Estimates, from a fitted model

For each compound: ML-estimated static dielectric constant; ML-estimated band gap [eV]
Bi2 Ca1 O9 V2: 26 2.60
PrTiTaS6: 42 0.74
Ni2SiO4(SeN2): 6.2 2.94
As4 Cr2 O13: 8 2.97
B2 Ca4 O10 S1: 9 6.12
S4 Y1 Yb1 Zn1: 12 2.49
PbSn0.3Ti0.7O3: 410 3.61
SbF5: 4.9 6.38
Ba$_{1.9}$Cu$_{0.1}$YbSbCe$_{0.018}$O$_{6.036}$: 20 3.46
Mg$_{0.86}$Fe$_{0.14}$O: 10 3.67
Dy1 Gd1 O3: 21 5.62
Be$_{0.08}$Mg$_{0.92}$O: 10 7.68
Ba4 Ga3 La1 O10: 16 4.65
CaW$_{0.99}$Mo$_{0.01}$O$_4$: 11 4.76
Gd$_{0.7}$La$_{0.3}$In$_3$B$_4$O$_{12}$: 12 4.97
S10Sc3Tl3: 21 1.67